Estimates, from a fitted model

# ML-estimated bandgap [electron volts]; ML-estimated bulk modulus [GPa]
PBiSe₃ | 1.05 34
TbKSe₂ | 3.02 39
Mo₀.₇₁W₀.₂₉S₂ | 1.99 54
NaNdO2 | 5.09 90
Cu₀.₉₅Cd₀.₀₅O | 1.38 130
Cs₂GeI₂Br₄ (Fm3̄m, No. 225) | 1.69 12
AgY₀.₉₈Gd₀.₀₂SiS₄ | 3.09 54
As₄Ba₀.₁Ca₂.₉ | 1.01 50